Estimates for ideal, clean interfaces

rhombohedral Al₂O₃(0001)/RuGa₂(001) by surrogate r2SCAN+rVV10 → work per unit area to separate the interface into two free surfaces 1.52 J m-2
tetragonal YSi₂(103)/SiGe(110) by surrogate r2SCAN+rVV10 (remark: this method failed a lab check: work of separation) → work per unit area to separate the interface into two free surfaces 1.65 J m-2
Bi(0001)/Sr-ended cubic perovskite-structured SrVO₃(001) interface by surrogate r2SCAN+rVV10 (remark: this method has passed no lab check, and failed one on pairs that react) → reversible work per unit area to separate the interface into two free surfaces 0.56 J m-2
I4/mmm WSi2(001) on Fd-3m TiW(100) [bcc (100)] by surrogate r2SCAN+rVV10 → work per unit area to separate the interface into two free surfaces 5.38 J m-2
In(001)/KHgF₃(100) by surrogate r2SCAN+rVV10 (remark: this method failed a lab check: work of separation) → work per unit area to separate the interface into two free surfaces 1.5 J m-2
P-6m2 ZrTe(10-10) on Pnma PtSi(100) by surrogate r2SCAN+rVV10 → work per unit area to separate the interface into two free surfaces 0.82 J m-2
Pm-3m LuMg(111) on P-3m1 CaCd2Sb2(0001) by surrogate r2SCAN+rVV10 (remark: this method failed a lab check: work of separation) → work per unit area to separate the interface into two free surfaces 2.19 J m-2
Bi₄Se₃(0001)/ZrGe₂(001) by surrogate r2SCAN+rVV10 → work per unit area to separate the interface into two free surfaces 0.69 J m-2
P63/mmc Sr(0001) on P63/mmc Ti2InN(0001) by surrogate r2SCAN+rVV10 → work per unit area to separate the interface into two free surfaces 2.06 J m-2
LiC(011)/LiBr(110) by surrogate r2SCAN+rVV10 → work per unit area to separate the interface into two free surfaces 0.37 J m-2
Bi(0001) on CdF2(110) (fluorite structure) by surrogate r2SCAN+rVV10 (remark: this method failed a lab check: a work of adhesion's change between two substrates) → reversible work per unit area to separate the interface into two free surfaces 0.48 J m-2
MoSi₂(101)/LiO(0001) by surrogate r2SCAN+rVV10 (remark: this method failed a lab check: work of separation) → work per unit area to separate the interface into two free surfaces 1.14 J m-2
ScAl₃(110)/CuAl₂(211) by surrogate r2SCAN+rVV10 → work per unit area to separate the interface into two free surfaces 2.52 J m-2
PdSi(011)/RbSmS₂(0001) by surrogate r2SCAN+rVV10 (remark: this method failed a lab check: work of separation) → work per unit area to separate the interface into two free surfaces 0.32 J m-2
Pm-3m TmMg(110) on Pm-3m Ba3SnO(110) by surrogate r2SCAN+rVV10 → work per unit area to separate the interface into two free surfaces 0.96 J m-2
Hf₂S(101̄0)/Ti₃Ge(101) by surrogate r2SCAN+rVV10 → work per unit area to separate the interface into two free surfaces 3.17 J m-2